## crystalline Mo3ZrN4 on amorphous HfO2 with 2 O/nm² between them
ML-DFT-r2SCAN results
remark: a learned potential made the glass
unrelaxed work of separation: 3.7 J/m^2

## CrSi3 electrode on amorphous SiO2
ML-DFT-r2SCAN results
remark: a learned potential made the glass
unrelaxed work of separation: 0.5 J/m^2

## IrLu electrode on amorphous ZrO2
ML-DFT-r2SCAN results
remark: a learned potential made the glass
unrelaxed work of separation: 3.8 J/m^2

## crystalline NbRu electrode on amorphous Al2O3, interfacial oxygen 2 nm⁻²
ML-DFT-r2SCAN results
remark: a learned potential made the glass
unrelaxed work of separation: 2.7 J/m^2